Estimates, from a fitted model

Columns: ML-estimated static dielectric constant ε(0); ML-estimated hardness [gigapascals]; ML-estimated Debye temperature [K]; ML-estimated formation enthalpy [eV atom⁻¹]
Eu$_{6}$Al$_{2}$Ga$_{2}$O$_{15}$: 14 9.8 420 -3.23
CoMnNd$_{2}$O$_{6}$: 18 9.4 410 -2.81
SnH$_{2}$Tl$_{2}$O$_{6}$: 15 3.89 285 -1.13
Sr1.92Nd0.04Ce0.04Co0.1Mn0.9Ge2O7 (P-421m): 10 4.84 370 -2.54
LiCl$_{0.9}$Br$_{0.1}$: 12 0.348 382 -2.09
KNaAl$_{2}$P$_{2}$O$_{9}$: 6.4 5.3 505 -2.94
LuFe$_{3}$O$_{6}$: 19 9.4 490 -2.27
Sr$_{2}$PbTeO$_{6}$: 24 5.7 338 -2.15